Estimates for ideal, clean interfaces

V3Si (110) (Pm-3n) on KAs (001) (P212121) | surrogate r²SCAN+rVV10 (remark: this method failed a lab check: work of separation) | work of separation per unit area: 2.1 J/m^2
Fd-3m YRh2(100) on R-3m Sb2Te3(0001) | surrogate r²SCAN+rVV10 (remark: this method failed a lab check: work of separation) | work of separation per unit area: 2.3 J/m^2